# A fitted model's guesses for real and hypothetical materials

crystalline OsRe in contact with ZrO2 / ML-r²SCAN (remark: a learned potential made the glass; this method failed a lab check) / effective work function: 4.46 eV